Machine-learning estimates, not calculations

formula  space group  system  functional  complex binding energy for total charge -2 [eV]
MgO  Fm-3m  Hf on Mg's site next to Mg on O's site  ML-estimated HSE06  1.97